Properties predicted by machine learning for known or invented materials

amorphous Sr59As41 oxynitride with 33% N; ML-r2SCAN meta-GGA (remark: a learned potential made the glass); energy of formation (E$_{form}$) -2.1 eV atom⁻¹